Learned estimates of DFT results for materials that may not exist:

Ba3In2O6(001) [I4/mmm] contacted by YB6(110) [Pm-3m]; ML-r²SCAN+rVV10 with HSE06 band edges (remark: this method failed a lab check); electron Schottky barrier: -0.3 eV
CaSnF6(01-12) [R-3] contacted by Co2FeAl(100) [Fm-3m]; ML-r²SCAN+rVV10 with HSE06 band edges (remark: this method failed a lab check); electron Schottky barrier: 1.1 eV
Sr4P2O(001) [I4/mmm] contacted by TiN(100) [Fm-3m], coincidence cell 2; ML-r²SCAN+rVV10 with HSE06 band edges (remark: this method failed a lab check); electron Schottky barrier: 0.3 eV
BaO(100) [Fm-3m] contacted by PdCu3(100) [Pm-3m]; ML-r²SCAN+rVV10 with HSE06 band edges (remark: this method failed a lab check); electron Schottky barrier: 1.0 eV
GaP(110) [F-43m] contacted by RuO2(110) [P4_2/mnm]; ML-r²SCAN+rVV10 with HSE06 band edges (remark: this method failed a lab check); electron Schottky barrier: 1.4 eV
Sb2S3(100) [Pnma] contacted by Ni3Sn4(100) [C2/m]; ML-r²SCAN+rVV10 with HSE06 band edges (remark: this method failed a lab check); electron Schottky barrier: 0.7 eV
ZnS(110) [F-43m] contacted by LuS(100) [Fm-3m]; ML-r²SCAN+rVV10 with HSE06 band edges (remark: this method failed a lab check); electron Schottky barrier: 0.9 eV
P4/mmm CoPt(101) on Immm RbO(011); ML-r²SCAN+rVV10 with HSE06 band edges (remark: this method failed a lab check); electron Schottky barrier: 2.7 eV
P42/mnm MoO2(100) on P-4m2 InGaSb2(100) [zincblende (110)]; ML-r²SCAN+rVV10 with HSE06 band edges (remark: this method failed a lab check); electron Schottky barrier: 0.2 eV
CeO2(111) [Fm-3m] contacted by NbN(10-10) [P-6m2]; ML-r²SCAN+rVV10 with HSE06 band edges (remark: this method failed a lab check); electron Schottky barrier: 0.8 eV
ZrO2(110) [Pca2_1] contacted by LaZn(110) [Pm-3m], coincidence cell 2; ML-r²SCAN+rVV10 with HSE06 band edges (remark: this method failed a lab check); electron Schottky barrier: 1.0 eV
Na4OI2(001) [I4/mmm] contacted by Ir(110) [Fm-3m], coincidence cell 2; ML-r²SCAN+rVV10 with HSE06 band edges (remark: this method failed a lab check); electron Schottky barrier: 1.6 eV
MgSe2(100) [Pa-3] contacted by ZrPtGe(001) [Pnma]; ML-r²SCAN+rVV10 with HSE06 band edges (remark: this method failed a lab check); electron Schottky barrier: 1.5 eV
HfO2(111) [Fm-3m] contacted by FeCo(110) [Pm-3m]; ML-r²SCAN+rVV10 with HSE06 band edges (remark: this method failed a lab check); electron Schottky barrier: 1.9 eV
Fm-3m TaC(100) on C2/m Ga2O3(100); ML-r²SCAN+rVV10 with HSE06 band edges (remark: this method failed a lab check); electron Schottky barrier: 0.0 eV
Pnma SrRuO3(100) on F-43m NdPdBi(100); ML-r²SCAN+rVV10 with HSE06 band edges (remark: this method failed a lab check; 4f levels left out); electron Schottky barrier: 0.5 eV